Machine-learning estimates, not calculations

Crystal, Symmetry, System, Functional, Result
3C-SiC, -, Al_Si-N_i complex, estimated HSE06, "complex binding energy, Al_Si(-1) + N_i(+1) → Al_Si–N_i(0) 1.05 eV"
monoclinic HfO2, P21/c, substitutional B on the Hf site directly beside a single B atom replacing Hf, ML-estimated HSE06, binding energy (positive if they attract) (B_Hf(0) + B_Hf(+1) → B_Hf–B_Hf(+1)) 1.88 eV
h-BN, P63/mmc, vacancy left by a missing B atom and N at an interstitial site on neighbouring sites, ML-HSE06, binding energy with the Fermi level at the conduction band's bottom -1.28 eV
monoclinic ZrO2, -, "Ga atom occupying an O site next to an extra, interstitial N atom", estimated HSE06, neutral complex dissociation energy 2.45 eV
"crystalline InGaZnO4, with Ga and Zn ordered in rows", -, tin at a gallium site beside iron in place of one zinc atom, estimated HSE06, binding energy with the Fermi level at the valence band's top -0.36 eV
silicon, -, Be_Si-Pt_Si complex, ML-HSE06, energy released by the reaction Be_Si(-2) + Pt_Si(+2) → Be_Si–Pt_Si(0) 1.93 eV
α-quartz SiO2, P3221, Te-on-O substitution and the P-on-Si substitution on neighbouring sites, ML-HSE06, neutral binding energy 1.46 eV
rutile TiO2, -, 1NN complex of a single As atom replacing O with a vacancy left by a missing O atom, ML-HSE06, pair binding energy (As_O(+5) + v_O(+2) → As_O–v_O(+7)) 0.33 eV
rhombohedral LaAlO3, -, nearest-neighbor pair of interstitial H and Mo substituting for Al, ML-HSE06, binding energy (attraction positive) for Mo_Al(0) + H_i(+1) → Mo_Al–H_i(+1) 0.3 eV
zinc-blende GaSb, -, Sn on Ga's site next to interstitial F, ML-estimated HSE06, pair binding energy for a Fermi level at the valence band's top 0.13 eV
wurtzite BeO, P63mc, Ge on Be's site next to a vacancy of O, ML-HSE06, binding energy associated with Ge_Be(-1) + v_O(0) → Ge_Be–v_O(-1) 3.98 eV
HfSiO4, I41/amd, P on Si's site next to Se on O's site, ML-estimated HSE06, binding energy (positive if they attract) (P_Si(+1) + Se_O(+2) → P_Si–Se_O(+3)) -0.63 eV
zinc-blende InP, F-43m, Cu on In's site next to Ga on P's site, ML-estimated HSE06, energy gain upon Cu_In(-1) + Ga_P(+1) → Cu_In–Ga_P(0) 1.67 eV
bixbyite Y2O3, -, 1NN complex of Hf at a site normally held by Y with Mg substituting for Y, ML-estimated HSE06, "energy lowering upon pairing, Hf_Y(0) + Mg_Y(-1) → Hf_Y–Mg_Y(-1) 0.17 eV"
wurtzite AlN, -, 1NN complex of substitutional O on the N site with the Br_N substitutional defect, ML-estimated HSE06, neutral-state association energy 0.9 eV
fluorite CaF2, -, Si replacing a Ca atom paired with Si in place of one F atom, ML-predicted HSE06, fixed-charge binding energy (q = +5) 1.01 eV